Machine-learning estimates, not calculations

formula, method, remark, result
InGaO3 (0001) covered by Ru (10-10), ML-r²SCAN+rVV10, this method failed a lab check: work of separation, separation work 1.79 J m⁻²
Cu2GeTe3 (101) covered by Sr (0001), ML-r²SCAN+rVV10, -, separation work 1.62 J m⁻²
Pm-3m TmAu(110) on I4/m Ba2CaWO6(112), ML-r²SCAN+rVV10, this method failed a lab check: work of separation, separation work 1.9 J m⁻²
Ni3Sn4 (100) covered by LiZn (100), ML-r²SCAN+rVV10, -, separation work 2.34 J m⁻²
Pnma CaTiO3(100) on C2/m Y2Si2O7(110), ML-r²SCAN+rVV10, -, separation work 1.02 J m⁻²
Mo-ended CuAl2-structured Mo2B (001) covered by Cd (0001), ML-r²SCAN+rVV10, "this method has passed no lab check, and failed one on pairs that react", ideal work of separation (W_sep) 2.66 J m⁻²
CaMg2N2 (10-11) covered by PtS (101), ML-r²SCAN+rVV10, -, separation work 1.28 J m⁻²
La2O2S (0001) covered by LaNi2 (100), ML-r²SCAN+rVV10, this method failed a lab check: work of separation, separation work 1.3 J m⁻²
VIr3 (111) covered by Ir3Si (101), ML-r²SCAN+rVV10, -, separation work 5.64 J m⁻²
K2Te (110) covered by HfRu (100), ML-r²SCAN+rVV10, this method failed a lab check: work of separation, separation work 1.17 J m⁻²
HoN (100) covered by HgF2 (111), ML-r²SCAN+rVV10, -, separation work 2.02 J m⁻²
WN (10-10) covered by Al (100), ML-r²SCAN+rVV10, -, separation work 2.14 J m⁻²